ML-r²SCAN predicts that Ba on β-Ga2O3(100) has an interfacial energy of -4.15 J/m^2.

an ML model of a dielectric-dependent hybrid+SOC gives NaNbO3/KTaO3 on LaGaO3(001) (remark: this method failed a lab check) an E_c(second layer) - E_c(first layer) of 0.29 eV.